Throughout this document, values are a machine-learned model's estimates of what the named functional would produce, not calculations or measurements. Some random noise has been added.

For the work of adhesion (energy per area to part the interface into relaxed surfaces, leaving the impurity where the energy is lower) for NiAl(110) deposited over 9.6 atoms/nm² of O on baddeleyite-type HfO2(111) (remark: this method failed a lab check: a work of adhesion's change between two substrates), the estimated r2SCAN+rVV10 value is 2.2 J/m².
Estimated best-site segregation energy (interface minus semiconductor interior) for one Ru atom in an interstitial position at the interface that Ge(100) forms with LaSi (remark: an idealized interface) (estimated r2SCAN): -2.56 eV.
With exchange and correlation described by estimated r2SCAN+rVV10, the relaxed film-substrate work of separation for the Ga(010)/WSi-terminated W5Si3(110) boundary decorated with 9.0e14 C atoms per square centimetre (remark: this method has passed no lab check, and failed one on pairs that react) is 1.44 J/m².
The estimated HSE06 prediction for the binding energy E_b for neutral pair from neutral constituents (energy released on pairing) of a pair made of a N-on-O substitution and a Cu-on-Hf substitution in hafnon (hafnium silicate) is about 1.6 eV.
Based on estimated HSE06, the total binding energy for a single N2ZnV defect in diamond-cubic Ge (remark: all defects neutral) is estimated at 4.57 eV.
[estimated r2SCAN] The dopant segregation energy (best interface site relative to the semiconductor interior, negative if the interface is preferred) for Cu at an interstitial site where Yb meets Si(100) (remark: an idealized interface) is -1.5 eV.
The estimated HSE06 prediction for the neutral-state binding energy of an extra W atom on the monolayer as a nearest neighbour of a single Cu atom replacing Mo in ML MoS2 is 5.5 eV.
Estimated interface segregation energy for substitutional Sb located at the Si(100)/Ni3Ge boundary (remark: an idealized interface) (estimated r2SCAN): -0.77 eV.
In estimated HSE06, the E<sub>b</sub> (neutral pair from neutral constituents, > 0 is attractive) associated with the Sc<sub>i</sub>–v<sub>Si</sub> center in silicon-I is 3.08 eV.
Within the estimated HSE06 approximation, the interstitial trapping energy (energy before capture minus energy after, neutral charge states throughout) for a vacancy decorated with one N on adjacent substitutional sites in diamond cubic Si (Fd-3m) with a single B interstitial attached takes the value 5.8 eV.
For reference, the estimated r2SCAN+rVV10 film-substrate work of separation (including relaxation, with the impurity remaining on the surface where it is more stable) for the Cd(0001)-on-Al-terminated AlB2(0001) interface carrying 11.0 atoms/nm² of H (remark: this method has passed no lab check, and failed one on pairs that react) is about 0.59 J/m².
In the estimated HSE06 description of Mg_Sn-Fe_i in rutile SnO2 (P42/mnm, no. 136), the pair binding energy (neutral defects, positive if bound) is 4.5 eV.
The entry for S on As's site next to interstitial S in zinc-blende AlAs (F-43m) records the estimated HSE06 binding energy of the complex (energy cost of separating the pair) for neutral pair from neutral constituents as 1.2 eV.
